Surrogate-model predictions for possibly hypothetical materials:

LiMgGe14Bi (P21/m), (20-1)-oriented surface; ML-r2SCAN; surface energy 0.8 J/m²
AgZnInSe3 (Cm), In on Zn's site; ML-HSE06 (remark: further charges may be stable); transition level above valence band (+1/0) 0.9 eV
amorphous B0.56H0.44 (ρ = 1.777 g/cm³); ML-r2SCAN+rVV10 (remark: a learned potential made the glass); formation energy 0.1 eV/atom
amorphous Ta0.62Nb0.17Ti0.14Bi0.07O2.36; ML-r2SCAN+rVV10 (remark: a learned potential made the glass); density 6.7 g/cm³
Si8C7ONH (R3m); ML-r2SCAN; shear modulus 126 GPa
Sr2AsTe3 (Immm), (110)-oriented surface; ML-RPBE; work function 4.3 eV
AgHgCdTlS4 (I-4); ML-r2SCAN+rVV10; energy of formation -0.4 eV per atom
Cd2TiO4 (Pbam), (111)-oriented surface, from the bulk band edges; ML-HSE06; ionization potential 6.5 eV
BaZnSnMo2Se4S4 (Ama2); ML-r2SCAN; bulk modulus 36 GPa
Ta2O5/Ga2AsSb; ML-r2SCAN with hybrid band edges (remark: a learned potential made the glass; this method failed a lab check); electron barrier 1.5 eV
Sr6Zr2Ga2Cu4B (P4mm); ML-r2SCAN+rVV10; energy of formation -0.1 eV per atom
Ac2PbSe (R-3m); ML-r2SCAN+rVV10; bulk modulus 52 GPa